{"formula": "Re (0001) on top of Al-terminated V₂AlC (0001) (211 MAX type)", "xc": "ML-r²SCAN+rVV10", "remark": "this method failed a lab check", "wetting angle θ [°]": 68}
{"formula": "Re (0001) on top of Ti-terminated Ti₃SiC₂ (0001) (312 MAX type)", "xc": "ML-r²SCAN+rVV10", "remark": "this method failed a lab check", "wetting angle θ [°]": 53}
{"formula": "Sb (0001) on top of NiGe (210) (MnP type)", "xc": "ML-r²SCAN+rVV10", "remark": "this method failed a lab check", "wetting angle θ [°]": 0}
{"formula": "Pt₃Sn (111) on top of RuB₂ (210) (ruthenium diboride type)", "xc": "ML-r²SCAN+rVV10", "remark": "this method failed a lab check", "wetting angle θ [°]": 21}